Throughout this document, values are a machine-learned model's estimates of what the named functional would produce, not calculations or measurements. Some random noise has been added.

Our ML-estimated r2SCAN estimate of the segregation energy (minimum dopant energy over interface sites minus its energy within the semiconductor) for Sb substituting for Si at the interface that Si(111) forms with Sb (arsenic type) (remark: an idealized interface) is about -0.9 eV.
Modelling C occupying one Ge site at the interface between CoSi and Ge(001) (remark: an idealized interface) with ML-estimated r2SCAN, one finds that the best-site segregation energy is -1.0 eV.
Within the ML-estimated r2SCAN approximation, the interfacial dopant segregation energy for a single Se atom replacing Si at an interface site in the Cr (bcc)/Si(001) stack (remark: an idealized interface) takes the value about -1.7 eV.
At the ML-estimated r2SCAN level, the energy of segregation (dopant at the optimal interface site minus dopant in the semiconductor) for the LaSi/SiGe(001) interface with Mg occupying one Si site (remark: an idealized interface) is -1.5 eV.
We report the ML-estimated r2SCAN dopant segregation energy for an interface between AuSn and Si(110) containing Be occupying one Si site (remark: an idealized interface) as about -1.0 eV.
ML-estimated r2SCAN solute segregation energy (energy with the dopant at its preferred interface site less that with it in the semiconductor) for NiSi (MnP type) on Ge(111) with the Ru interstitial at the interface (remark: an idealized interface): -2.2 eV.
The table lists the ML-estimated r2SCAN segregation energy (final minus initial energy as the dopant leaves the semiconductor interior for the best interface site) for a substitutional N atom at the interface between Er and SiGe(001) (remark: an idealized interface) as -4.49 eV.
What does ML-estimated r2SCAN give for the segregation energy (negative when the best interface site is more stable than a site inside the semiconductor) of a substitutional In atom at the Ge(111) face beneath a layer of Ir2Si (Co2Si type) (remark: an idealized interface)? about -1.28 eV.
With ML-estimated r2SCAN, the segregation energy (best interface site versus semiconductor bulk, negative values favour pile-up) for one Nb atom in an interstitial position at an interface site in the ZrGe2 (C49)/Si(001) stack (remark: an idealized interface) is about -1.52 eV.
According to ML-estimated r2SCAN, the bulk-to-interface transfer energy (dopant energy at the best interface site minus that in the semiconductor) for Ga on a host lattice site at the Si(110) face beneath a layer of Zn (remark: an idealized interface) equals about -1.3 eV.
Result for an interstitial Li atom placed at the amorphous HfTiO4-on-Si(001) interface (remark: an idealized interface; a learned potential made the glass), ML-estimated r2SCAN level, dopant segregation energy: about -2.09 eV.
The entry for an interface between Nb6C5 and Si(111) containing a substitutional Mg atom (remark: an idealized interface) records the ML-estimated r2SCAN bulk-to-interface segregation energy as -3.4 eV.
Note on the Mo_i defect at an interface site in the amorphous B0.9Hf0.1O1.55/Si(001) stack (remark: an idealized interface; a learned potential made the glass): segregation energy with ML-estimated r2SCAN is -0.1 eV.
For a system consisting of Be on the Si sublattice placed at the TaN-on-Si(111) interface (remark: an idealized interface), the ML-estimated r2SCAN interface segregation energy is -2.4 eV.
For the dopant segregation energy (best interface site relative to the semiconductor interior, negative if the interface is preferred) of the Ti interstitial at the interface of amorphous Sn0.6Zn0.4O1.6 on Si(001) (remark: an idealized interface; a learned potential made the glass), ML-estimated r2SCAN yields -2.1 eV.
Our ML-estimated r2SCAN estimate of the solute segregation energy (energy with the dopant at its preferred interface site less that with it in the semiconductor) for P on the Si sublattice at an interface site in the C49-TiSi2/SiGe(001) stack (remark: an idealized interface) is -1.9 eV.
ML-estimated r2SCAN minimum segregation energy (interface minus semiconductor interior, at the most favourable site) for N substituting for Ge at the buried interface of Ni3Ge (Cu3Au type)-covered Ge(111) (remark: an idealized interface): -1.2 eV.
Applied to the Sn-on-Si substitution located at the SiGe(110)/V (bcc) boundary (remark: an idealized interface), ML-estimated r2SCAN gives the interface segregation energy (lowest-energy interface site minus semiconductor bulk site) as about -0.1 eV.
